ML-r²SCAN and r²SCAN+rVV10 predicts that triclinic As₂Te₃O₁₁ (No. 2) has an electronic part of the relative permittivity (ε_el) of 4.05.

ML-r²SCAN predicts that the (112) surface of TiCo6Al (P4/mmm) has a work function φ of 4.76 eV.

an ML model of a dielectric-dependent hybrid with spin–orbit coupling predicts that a CaHfO₃/NaTaₓSb₁₋ₓO₃ (x = 0.5) heterostructure grown on PbTiO₃(001) (remark: this method failed a lab check) has a band offset CBM(NaTa₀.₅Sb₀.₅O₃) − CBM(CaHfO₃) of -1.83 eV.

ML-HSE06 gives a vacancy on the sulfur sublattice in tetragonal bismuth thiophosphate (No. 82) (remark: further charges may be stable) an acceptor ionization energy (0/-1) of 1.97 eV.

ML-HSE06 with spin–orbit coupling gives a GaAs₁₋ₓSbₓ (x = 0.375)/InₓGa₁₋ₓAs (x = 0.1875) heterostructure grown on In₀.₁₂₅Ga₀.₈₇₅P(110) (remark: this method failed a lab check) a band offset CBM(In₀.₁₈₇₅Ga₀.₈₁₂₅As) − CBM(GaAs₀.₆₂₅Sb₀.₃₇₅) of 0.02 eV.

an ML model of a learned potential gives amorphous Ge₀.₉₆La₀.₀₄O₁.₁₈₃N₀.₅₃₁ a mass density (ρ) of 3.96 g cm⁻³.

ML-r²SCAN gives the (110) surface of PrHoTe2 (I-4m2) a work function φ of 2.83 eV.

ML-r²SCAN predicts that amorphous Al₂₆B₅₄Te₂₀ (at.%) (remark: a learned potential made the glass) has a mass density (ρ) of 4.26 g cm⁻³.

ML-r²SCAN gives Na2Sr6Ga12Ir2Pd9Pt3 (Cmmm) a heat of formation of -0.73 eV atom⁻¹.

ML-r²SCAN predicts that the (111) surface of RbTl2F8 (C2) has a surface formation energy of 0.25 J/m².

ML-r²SCAN+rVV10 gives tetragonal RbBaAgSe₄ (No. 107) an electron effective mass of 0.40 m_e.

ML-r²SCAN+rVV10 gives Be (0001)/MgB₂ (101̄1) (remark: this method failed a lab check) a work of separation of 2.65 J/m².

ML-r²SCAN+rVV10 with HSE06 band edges gives single-layer ZrNCl contacted by Tl (0001) (remark: this method failed a lab check) an E_c − E_F at the interface of 0.10 eV.

ML-RPBE gives tetragonal Ti₄LaMn₄Sn₄(231) surface (No. 87) an E_ad of C using RPBE of 1.30 eV.

ML-RPBE predicts that monoclinic Ta₁₂O₂₉(711) surface (No. 12) has an E_ad of O using RPBE of -1.23 eV.

ML-r²SCAN gives orthorhombic Pd₃AgGa₃ (No. 44) a resistivity ρ at 300 K of 15.8 μΩ cm.

ML-HSE06 with spin–orbit coupling gives GaAs0.75P0.25/Al0.875Ga0.125As on InP(001) (remark: this method failed a lab check) a band offset VBM(GaAs₀.₇₅P₀.₂₅) − VBM(Al₀.₈₇₅Ga₀.₁₂₅As) of 0.46 eV.

ML-HSE06 gives hexagonal TlBeCl₃ (No. 194) an estimated bandgap energy of 5.46 eV.

ML-r²SCAN predicts that V4Mo2Sn3C3 (C2/c) has an estimated bandgap energy of 0.00 eV.

ML-r²SCAN+rVV10 with HSE06 band edges gives a cubic PtSn₂ (111) contact on X₁-La₂SiO₅ (101̄) (remark: this method failed a lab check) an E_c − E_F at the interface of 2.74 eV.

ML-r²SCAN+rVV10 predicts that Fm-3m BaO(100) on Pca21 CoAsS(010), fit 3 (remark: this method failed a lab check) has a work of separation of 0.53 J/m².

ML-r²SCAN+rVV10 with HSE06 band edges gives Nb on Te's site in ZrGeTe4 (Cmc21) (remark: further charges may be stable) an acceptor ionization energy (0/-1) of 0.44 eV.

ML-r²SCAN gives amorphous (SiO₂)₀.₈₀₂(Sc₂O₃)₀.₁₃(TiO₂)₀.₀₆₈ (remark: a learned potential made the glass) an estimated energy gap including band tails of 3.66 eV.

ML-r²SCAN gives orthorhombic BiZn₂O₂(PO₄) (No. 62) (at 300 K) an isotope-pure lattice thermal conductivity (LTC) of 2.14 W/m·K.